Machine-learning estimates, not calculations

Compound  Case  Functional  Remark  (+3/+2) level measured from the valence band maximum [eV]
monoclinic HfO2  first-neighbour pair formed by the W_Hf substitutional defect and the W-on-Hf substitution  surrogate HSE06  shallow levels aren't counted  2.56